crystal; space group; functional; remark; result
CaZr15Ge16; Cm; ML-r2SCAN; -; elastic shear modulus 66 GPa
Ga4C3(0001) slab; R-3m; ML-r2SCAN+rVV10; -; ionisation energy 4.12 eV
Cu(100) contact to ML BiOCl; -; ML-r2SCAN+rVV10 with HSE06 band edges; this method failed a lab check; φBn -0.37 eV
LaInO3–SrHfO3 heterointerface, coherently strained to (001)-oriented LaYO3; -; an ML model of a dielectric-dependent hybrid + SOC; this method failed a lab check; conduction band offset ΔEc (positive if lower in LaInO3) 1.10 eV